Crystal  Symmetry  Theory  Bulk resistivity at room temperature [uOhm cm]
cubic Co17GaGe4B6Sb  No. 215  ML-PBEsol  52
hexagonal Rh6Pt15Pd5Ca18  No. 187  ML-PBEsol with spin–orbit coupling  42.7
cubic MnH2 (manganese dihydride)  No. 225  ML-r2SCAN  21.5
orthorhombic Ga3Cr2Si  No. 25  ML-r2SCAN  51
Pb6Te5  Pmmn  ML-r2SCAN  119
orthorhombic TiMgB4  No. 74  ML-r2SCAN  11.9
hexagonal SnNiCr  No. 189  ML-PBEsol  60
MnCr4Si10  I-4m2  ML-PBEsol  71
trigonal Ti2C (dititanium carbide)  No. 164  ML-PBEsol  28.0
orthorhombic Ba2PSb2  No. 71  ML-PBEsol with spin–orbit coupling  66
tetragonal CrSrSi  No. 129  ML-r2SCAN  69
orthorhombic Ga5La3  No. 63  ML-r2SCAN  124
monoclinic C3Sb5As  No. 12  ML-r2SCAN  37.0
Mn5Si3-type Y5Si3  -  ML-r2SCAN  132
orthorhombic CuSc3N  No. 63  ML-r2SCAN  93
orthorhombic Pb2Zn15Y2  No. 74  ML-r2SCAN  28.0